Estimated by a model fitted to DFT

compound	space group	case	method	result
AlAs	F-43m	La(Al) diffusing via V(Al) in charge state -3, zinc-blende	ML-HSE06	migration energy 2.48 eV
LaAlO3	R-3c	mobile interstitial Fe with charge +2, rhombohedral	ML-predicted HSE06	energy barrier for diffusion (excluding formation) 2.1 eV